# Machine-learning estimates for materials that may not exist (not first-principles results)

[ML-r2SCAN+rVV10] ε-ZnO2H2(101) on top of orthorhombic Sb2S3(100) (remark: this method failed a lab check): work of separation per unit area = 0.5 J/m^2
[ML-HSE] Ba2Sr3As4 (P21/c), O on As's site (remark: further charges may be stable): donor level (+/0) above Ev = 0.8 eV
[ML-r²SCAN] Ag, dilute Si dopant: dissolution energy from the elemental solute = 0.9 eV
[ML-r²SCAN] Cr5RuRh6 (Immm): shear elastic modulus = 120 GPa
[ML-RPBE] monoclinic Hf-Al-V compound Hf3AlV8(100) surface (Cm): DFT (RPBE) adsorption energy for H* = -0.9 eV
[ML-r²SCAN] monoclinic Mg5MnO6 (magnesium manganese oxide) (C2/m), (111)-oriented surface, from the bulk band edges: ionisation energy = 3.7 eV
[ML-HSE] tetragonal Ba4PtSe3 (barium platinum selenide) (I4/mmm), Cl-on-Se substitution (Cl_{Se}) (remark: further charges may be stable): donor level (+/0) above Ev = 2.5 eV
[ML-r2SCAN+rVV10 with HSE06 band edges] orthorhombic BaZnSnS4 (barium zinc tin sulfide) (Fdd2), Ru-on-Sn substitution (Ru_{Sn}), at the defect's most favorable μ limit (remark: further charges may be stable): defect formation energy at mid-gap = 2.1 eV
[ML-r2SCAN+rVV10 with HSE06 band edges] Bi2Te3 monolayer/PdTe2 (remark: this method failed a lab check): Ec − EF at the interface = -0.4 eV
[ML-r2SCAN+rVV10] orthorhombic CdHgSbBr (Pmma): predicted bandgap = 1.3 eV
[ML-r²SCAN] orthorhombic CaB2O4 (Pnma): electronic part of the relative permittivity (εel) = 2.8
[ML-r2SCAN+U] monoclinic CrAg2H2F8 (C2/m): predicted bandgap = 0.1 eV
[ML-r²SCAN] Fe37Co31B32 metallic glass (at.%) (remark: a learned potential made the glass): mass per unit volume = 7.5 g cm⁻³
[ML-HSE] CaGe2O5 (P-1), Fe on Ge's site (remark: further charges may be stable): donor level (+/0) above Ev = 0.6 eV
[ML-r²SCAN] PdSn3/α-Ga2O3(0001): energy per unit interface area = 1.1 J/m^2
[ML-r²SCAN] La3Al8Ni6Ag (P4/mmm), (102) surface: F adsorption energy (r2SCAN) = -2.3 eV